Q: What does ML-r2SCAN+rVV10 give for a-Lu20.3La9.2Ti5Si3.8O61.8 (remark: a learned potential made the glass)?
A: The energy of formation from the elements is -3.64 eV/atom.

Q: What does ML-r2SCAN give for a dilute Ca impurity in Zr (P6_3/mmc)?
A: The dissolution energy from the elemental solute is 1.10 eV.